Estimates for ideal, clean interfaces

tetragonal WB(112)/bcc Mo(110) interface
functional: estimated r2SCAN+rVV10
work of separation: 5.04 J/m²

P63/mmc ZrNi3(10-10) on P63/mmc Os(10-10)
functional: estimated r2SCAN+rVV10
work of separation: 6.19 J/m²

hexagonal Hf$_{5}$Si$_{3}$(10$\bar{1}$0)/hexagonal Mg(0001) interface
functional: estimated r2SCAN+rVV10
work of separation: 2.41 J/m²

I4mm BaSrTi2O6(100) [perovskite (110)] on Pnma LaInO3(100)
functional: estimated r2SCAN+rVV10
work of separation: 2.54 J/m²